Estimated by a model fitted to DFT

Q: What does ML-DFT-HSE06 give for In at the Hf position neighboring As at the Hf position in monoclinic HfO2?
A: The E_bind for As_{Hf}⁺ + In_{Hf}⁻ -> (As_{Hf}-In_{Hf})⁰ (energy cost of separating the pair) is 0.43 eV.

Q: What does surrogate DFT-HSE06 give for K in an interstitial position neighboring C at the W position in 2H-WSe2 (remark: shallow levels aren't counted)?
A: The (0/-) charge transition level above the VBM is 0.54 eV.

Task: estimate the ML-estimated DFT-HSE06 result for Ta at the Hf position neighboring Ag at the Zr position in Hf1 O4 Zr1 [Pc] (an ordered alloy).
Answer: E_bind for Ag_{Zr}²⁻ + Ta_{Hf}⁺ -> (Ag_{Zr}-Ta_{Hf})⁻ (energy cost of separating the pair) 0.53 eV

Task: estimate the surrogate DFT-HSE06 result for Cl migration by the interstitial mechanism in WS2 [P63/mmc] (bulk 2H, charge +1).
Answer: migration barrier 0.95 eV

Task: estimate the ML-DFT-HSE06 result for Zn on Ti's site next to Zr on Ti's site in anatase TiO2 [I41/amd].
Answer: E_bind for Zn_{Ti}²⁻ + Zr_{Ti}⁰ -> (Zn_{Ti}-Zr_{Ti})²⁻ (energy cost of separating the pair) 0.01 eV

Q: What does ML-DFT-HSE06 give for Y on Al's site next to interstitial K in wurtzite AlN [P63mc] (remark: shallow levels aren't counted)?
A: The (+/-) charge transition level above the VBM is 5.31 eV.

Q: What does surrogate DFT-HSE06 give for Ag on Ga's site next to Ta on Ga's site in β-Ga2O3 [C2/m]?
A: The E_bind for Ag_{Ga}⁻ + Ta_{Ga}²⁺ -> (Ag_{Ga}-Ta_{Ga})⁺ (energy cost of separating the pair) is 1.12 eV.

Task: estimate the ML-predicted DFT-HSE06 result for Sn at the Cu position neighboring Cl at the O position in Cu2 O1 [Pn-3m].
Answer: E_bind for Cl_{O}⁻ + Sn_{Cu}⁺ -> (Cl_{O}-Sn_{Cu})⁰ (energy cost of separating the pair) 0.89 eV

Task: estimate the surrogate DFT-r2SCAN result for the Pd–vacancy pair moving on the Ag sublattice in Ag.
Answer: migration barrier 0.72 eV

Q: What does ML-DFT-HSE06 give for a native Zn interstitial neighboring Al at the Zn position in O1 Zn1 (remark: shallow levels aren't counted)?
A: The (3+/+) charge transition level above the VBM is 2.34 eV.

Task: estimate the estimated DFT-HSE06 result for interstitial Cr (Cr_{i}) diffusion in Ga1 N1 (+1 charge state).
Answer: migration barrier 1.35 eV

Task: estimate the ML-estimated DFT-HSE06 result for N at the O position neighboring Be at the La position in rhombohedral LaAlO3.
Answer: E_bind for Be_{La}⁺ + N_{O}⁴⁺ -> (Be_{La}-N_{O})⁵⁺ (energy cost of separating the pair) 2.17 eV

Q: What does surrogate DFT-HSE06 give for B at the Si position neighboring Au at the Si position in 4H-SiC [P63mc] (remark: shallow levels aren't counted)?
A: The (0/-) charge transition level above the VBM is 0.7 eV.

Task: estimate the estimated DFT-HSE06 result for B on Mg's site next to In on Mg's site in MgO [Fm-3m] (remark: shallow levels aren't counted).
Answer: (-/2-) charge transition level above the VBM 6.3 eV

Q: What does surrogate DFT-HSE06 give for interstitial Cr (Cr_{i}) diffusion in monoclinic ZrO2 (+2 charge state)?
A: The migration barrier is 2.64 eV.

Task: estimate the estimated DFT-HSE06 result for O in an interstitial position neighboring substitutional Mg in C [Fd-3m].
Answer: E_bind for Mg_{C}²⁻ + O_{i}⁰ -> (Mg_{C}-O_{i})²⁻ (energy cost of separating the pair) 1.65 eV

Q: What does ML-predicted DFT-r2SCAN give for the I–vacancy pair moving on the O sublattice in wurtzite BeO (-1 charge state)?
A: The migration barrier is 5.36 eV.

Task: estimate the surrogate DFT-HSE06 result for O on As's site next to interstitial Mn in zinc-blende GaAs [F-43m] (remark: shallow levels aren't counted).
Answer: (0/-) charge transition level above the VBM 1.25 eV

Task: estimate the ML-DFT-r2SCAN result for interstitial Ge (Ge_{i}) diffusion in garnet Y3Al5O12 (+2 charge state).
Answer: migration barrier 0.88 eV

Task: estimate the estimated DFT-HSE06 result for Na in an interstitial position neighboring Fe in an interstitial position in Si.
Answer: E_bind for neutral pair from neutral constituents (energy cost of separating the pair) 0.15 eV

Q: What does ML-predicted DFT-HSE06 give for Zr at the Ga position neighboring Re at the Ga position in Ga1 P1?
A: The E_bind for Re_{Ga}⁰ + Zr_{Ga}⁰ -> (Re_{Ga}-Zr_{Ga})⁰ (energy cost of separating the pair) is 0.56 eV.

Q: What does ML-predicted DFT-HSE06 give for a vacant Hf site neighboring Al at the Hf position in hafnon (HfSiO4)?
A: The E_bind for EF at the VBM (energy cost of separating the pair) is -0.04 eV.

Task: estimate the estimated DFT-HSE06 result for Li in an interstitial position neighboring B at the Sn position in tetragonal rutile SnO2 (remark: shallow levels aren't counted).
Answer: (2+/+) charge transition level above the VBM 0.13 eV

Q: What does surrogate DFT-HSE06 give for W at the B position neighboring Sn at the B position in cubic BAs?
A: The E_bind for Sn_{B}⁺ + W_{B}⁰ -> (Sn_{B}-W_{B})⁺ (energy cost of separating the pair) is 0.04 eV.

Q: What does ML-estimated DFT-HSE06 give for Te at the S position neighboring F at the S position in 2H-MoS2?
A: The E_bind for F_{S}⁻ + Te_{S}⁰ -> (F_{S}-Te_{S})⁻ (energy cost of separating the pair) is 0.44 eV.

Q: What does surrogate DFT-HSE06 give for Fe in an interstitial position neighboring Si on the N site in beta-Si3N4 [P63/m]?
A: The E_bind for Si_{N}⁻ + Fe_{i}²⁻ -> (Si_{N}-Fe_{i})³⁻ (energy cost of separating the pair) is 0.43 eV.

Task: estimate the estimated DFT-HSE06 result for Na in an interstitial position neighboring Be in an interstitial position in θ-Al2O3 [C2/m] (remark: shallow levels aren't counted).
Answer: (3+/+) charge transition level below the CBM 2.28 eV

Task: estimate the estimated DFT-HSE06 result for Ga at the Si position neighboring Au at the Ge position in zinc-blende SiGe [F-43m] (an ordered alloy) (remark: shallow levels aren't counted).
Answer: (+/0) charge transition level above the VBM 0.01 eV

Q: What does ML-estimated DFT-HSE06 give for Mn in an interstitial position neighboring Zr at the Si position in sinoite (Si2N2O)?
A: The E_bind for EF at the VBM (energy cost of separating the pair) is 0.45 eV.

Task: estimate the ML-DFT-r2SCAN result for the C–vacancy pair moving on the O sublattice in tetragonal SnO (+2 charge state).
Answer: migration barrier 1.85 eV

Q: What does ML-predicted DFT-HSE06 give for N in an interstitial position neighboring Cr in an interstitial position in low quartz (SiO2)?
A: The E_bind for EF at the CBM (energy cost of separating the pair) is 0.48 eV.

Q: What does ML-DFT-HSE06 give for N on Ge's site next to interstitial Li in diamond-cubic Ge [Fd-3m]?
A: The E_bind for neutral pair from neutral constituents (energy cost of separating the pair) is 1.35 eV.